formula  space group  case  method  remark  result
Mn2PdAl2B2  Cmmm, orthorhombic  neutral aluminum vacancy, Al-rich  ML-r²SCAN  -  formation energy 1.98 eV
MgZnAl4As4Te2  Pmc2_1, orthorhombic  (021) face  ML-r2SCAN+rVV10  -  ionization energy 5.53 eV
amorphous Ta48Nb32La20 oxide  -  -  ML-r2SCAN with HSE06's shift  a learned potential made the glass; this method failed a lab check  predicted Tauc gap 4.49 eV
SnRu7  P-6m2, hexagonal  pair of Sn_Ru and Ru_Sn antisite defects, charge: 0  ML-r²SCAN  -  energy to exchange two nearby atoms 0.88 eV